Estimates, from a fitted model

Columns: ML-estimated fundamental gap [eV]; ML-estimated highest phonon frequency [cm⁻¹]; ML-estimated shear modulus [gigapascals]; ML-estimated linear thermal expansion coefficient [10⁻⁶/K]
Ba2SrO2: 0.91 325 10.8 22
RbZn(BH4)3: 6.87 2570 6.2 32
CsI2.91F0.09: 1.63 208 4.10 53
Zn0.8Mn0.2Ga2Se4: 2.41 272 24.7 9
Ba6BiB3O12: 3.46 1235 27.4 14
ZnTe0.1Se0.9: 2.44 224 28.4 8
Li0.92Na0.08CoPO4: 4.49 1147 48.6 14
LaSb0.73In0.27Te: 0.39 165 28.3 15